Rough figures, taken from calculations and perturbed at random

compound, space group, case, theory, remark, result
alpha-quartz SiO2, P3221, Ge on Si's site next to interstitial Li, approximate HSE, -, (+1/-1) defect level above the top of the valence band 5.22 eV
beta-Si3N4, -, vacancy-hafnium pair (V_N–Hf_Si), approximate HSE, -, (-1/-2) defect level above the top of the valence band 4.89 eV
polar orthorhombic HfO2, Pca2_1, silicon-fluorine pair (Si_Hf–F_O), approximate HSE, some electrons of F_O–Si_Hf(-2) may be the host's own, (-1/-2) defect level above the top of the valence band 5.55 eV
m-ZrO2, -, oxygen-niobium pair (O_i–Nb_Zr), approximate HSE, -, (-1/-2) defect level above the top of the valence band 3.53 eV
MgO, Fm-3m, vacancy-lithium pair (V_Mg–Li_Mg), approximate HSE, -, (0/-1) defect level above the top of the valence band 0.88 eV